Surrogate-model predictions

Crystal & Functional & Remark & Interfacial work of separation [J/m²] \\
\hline
Pmn21 Te2SO7(010)/I-4m2 KGa3(112) stack & surrogate r2SCAN+rVV10 & - & 0.57 \\
Cmcm Pd3S(111)/R-3m RbHoS2(0001) stack & surrogate r2SCAN+rVV10 & this method failed a lab check: work of separation & 0.47 \\